Neural-network predictions (not first-principles results):

trigonal W2O3S (P3m1), sulfur monovacancy (V_S), under the most favorable growth conditions for the defect by ML-r²SCAN+rVV10 with HSE06 band edges (remark: further charges may be stable) -> formation energy with Fermi level at valence band top (charge -1) 3.57 eV
monoclinic Ag5LaCd2S6 (C2/m), yttrium incorporated on the cadmium sublattice (Y_Cd), under the most favorable growth conditions for the defect by ML-r²SCAN with HSE06 band edges (remark: further charges may be stable) -> formation energy with Fermi level at valence band top (charge -1) 3.68 eV
tetragonal In3CuP2Te2 (P-4m2), nickel incorporated on the phosphorus sublattice (Ni_P), under the most favorable growth conditions for the defect by ML-r²SCAN+rVV10 with HSE06 band edges (remark: further charges may be stable) -> formation energy with Fermi level at valence band top (charge -1) 2.25 eV
triclinic SbSe3 (P-1), oxygen incorporated on the selenium sublattice (O_Se), under the most favorable growth conditions for the defect by ML-r²SCAN+rVV10 with HSE06 band edges (remark: further charges may be stable) -> formation energy with Fermi level at valence band top (charge -1) 2.07 eV
orthorhombic CdCu2GeTe2Se2 (Fmm2), carbon incorporated on the tellurium sublattice (C_Te), under the most favorable growth conditions for the defect by ML-r²SCAN+rVV10 with HSE06 band edges (remark: further charges may be stable) -> formation energy with Fermi level at valence band top (charge -1) 3.85 eV
monoclinic LaAgBaSe3 (P2_1/m), barium monovacancy (V_Ba), under the most favorable growth conditions for the defect by ML-r²SCAN+rVV10 with HSE06 band edges (remark: further charges may be stable) -> formation energy with Fermi level at valence band top (charge -1) 2.37 eV
orthorhombic ZnCd2Se3 (Imm2), iron incorporated on the zinc sublattice (Fe_Zn), under the most favorable growth conditions for the defect by ML-r²SCAN+rVV10 with HSE06 band edges (remark: further charges may be stable) -> formation energy with Fermi level at valence band top (charge -1) 2.55 eV
triclinic ordered Hf0.25Ti0.75O2 (P1), native oxygen interstitial (O_i), under the most favorable growth conditions for the defect by ML-r²SCAN with HSE06 band edges (remark: further charges may be stable) -> formation energy with Fermi level at valence band top (charge -1) 5.50 eV